Approximate values from a learned model for real and hypothetical materials

When the (0001) face of terbium oxysulfide (Tb2O2S) in P-3m1 (from the bulk band edges) is calculated with ML-r²SCAN (remark: 4f levels left out), the conduction band minimum below the vacuum level is 2.16 eV.
When Ag1 Ni1 Sn6 Sr2 in Fm-3m is calculated with ML-r²SCAN, the average imaginary part of the interband relative permittivity (800–2500 nm) is 53.5.
When V_Te^{0} in Ag1 As2 Ba2 Ga1 Li2 Te2 in P21/c is calculated with ML-r2SCAN+rVV10, the total magnetic moment difference (cell with one vacancy minus perfect cell) is 0.002 μ_B.
When Ac1 Bi2 O6 Rb3 in P-3m1 is calculated with ML-r2SCAN shifted to the HSE06 gap, the ideal solar conversion efficiency of a 0.5 micron thick PV cell without phonon-assisted absorption is 0.0 %.